Properties predicted by machine learning for real and hypothetical materials (not first-principles results):

Compound, Space group, System, Method, Remark, Result
GaTa, Pnma, (310) surface, an ML model of the study of adsorption in HSE06+D4 (starting from r²SCAN's structures), -, adsorption energy of H by HSE06+D4 -0.9 eV
(30-31)-oriented La2Ag4Ge10Pt3 surface, No. 187, -, ML-RPBE, -, adsorption energy of H by RPBE -0.1 eV
"KNb0.5Ta0.5O3/AgNbO3 heterostructure, (001) orientation, at the in-plane lattice constant of NdScO3", -, -, an ML model of a dielectric-dependent hybrid with spin–orbit coupling, this method failed a lab check, electron barrier from the first layer into the second -0.3 eV
Ba3CaSe4, Cmmm, -, ML-r²SCAN+rVV10, without LO-TO splitting, top optical phonon 180 cm-1
hexagonal NbN (10-10)/orthorhombic BaTiO3 (010), -, -, ML-r²SCAN+rVV10, this method failed a lab check, work of separation 0.9 J/m²
Mg2PtGa12, P4/mmm, -, ML-r2SCAN meta-GGA, -, energy of formation -0.1 eV/atom
"Y0.5La0.5ScO3/Sr0.5Pb0.5Sn0.75Ge0.25O3 heterostructure, (001) orientation, at the in-plane lattice constant of SrTiO3", -, -, an ML model of a dielectric-dependent hybrid with spin–orbit coupling, this method failed a lab check, hole barrier from the first layer into the second -0.5 eV
Hf2Zr3Co5P6, No. 1, -, ML-DFT (PBEsol), -, bulk modulus 197 GPa
Ru6Al5Si, No. 65, -, ML-r2SCAN meta-GGA, -, plasma frequency 6.5 eV
(001)-oriented Ba2CaTeO6 surface, No. 12, from the bulk band edges, ML-r2SCAN meta-GGA, -, ionization energy 3.5 eV
"hexagonal Be (0001)/rhombohedral Sb2Te2Se (0001), lattice match 2", -, -, ML-r²SCAN+rVV10, this method failed a lab check, work of separation 0.3 J/m²
Y4ZnCr3Bi3Pd3, No. 123, -, ML-r2SCAN meta-GGA, -, bulk modulus 81 GPa
(021)-oriented ZnP3 surface, No. 59, -, ML-r2SCAN meta-GGA, -, work function 5.1 eV
amorphous W55Sb27Te18, -, -, ML-r²SCAN with HSE06's shift, a learned potential made the glass; this method failed a lab check, estimated Tauc gap 1.8 eV
ZnHf(BO3)2, No. 148, "B and Hf on each other's sites, charge: 0", ML-r2SCAN meta-GGA, -, energy to exchange two nearby atoms 3.4 eV
Li2W(PO4)2, No. 14, -, ML-r²SCAN+U, -, shear modulus 36 GPa